# Learned estimates of DFT results for materials that may not exist (not calculations)

- Mo1 Na4 O8 Y3 (Pnma): ML-hybrid DFT (HSE06) high-frequency relative permittivity 3.5
- C10H11NO2 (P-1), (100) surface: ML-DFT (r2SCAN) hydrogen adsorption energy calculated with the r²SCAN functional 0.5 eV